Predictions of a model fitted to DFT for known or invented materials (not first-principles results).

We ran ML-r2SCAN+U on Na2VSiO5 (space group P4/nmm) and found that its electron effective mass in the ab plane is 11.2 mₑ.
When Y2CoSi2 (space group C2/m) is calculated with ML-r²SCAN, the maximum on-site magnetic moment is 1.01 μB.
We ran ML-r²SCAN on Tl3Er3HfS8 (space group R-3m) and found that its electron effective mass along the c axis is 1.52 mₑ.
When CH3OSCl (space group P2_1/c) is calculated with ML-r2SCAN+rVV10, the VB1–VB2 splitting is 0.010 eV.
When Ag3GeF7 (space group Cm) is calculated with ML-r²SCAN, the largest energy harvesting figure of merit e31,f²/ε is 10.06 GPa.
We ran ML-r2SCAN+rVV10 on Ba3OTe2 (space group Pnma) and found that its universal anisotropy index A^U is 0.43.
We ran ML-r²SCAN on Y2ZnAuC (space group P4/mmm) and found that its atomisation energy per atom including spin-orbit effects is 4.73 eV per atom.
When BaRaSnO4 (space group P-6m2) is calculated with ML-r²SCAN, the predicted smallest same-k valence-to-conduction gap with SOC is 3.26 eV.
We ran ML-r²SCAN on SrZn12 (space group Pbcm) and found that its absorptive part of the interband relative permittivity at 1.25 eV is 41.8.
When KVO2(OH)2 (space group C2/c) is calculated with ML-r2SCAN+rVV10, the E_coh is 4.77 eV per atom.
We ran ML-r²SCAN on PdCu3Ag2 (space group P-3m1) and found that its absorption cross section per unit volume of a small sphere in water from 400 to 700 nm is 27.2 μm²/μm³.
When LaIr2In2 (space group P4/nmm) is calculated with ML-r²SCAN, the absorptive part of the interband relative permittivity at 1.5 eV is 25.4.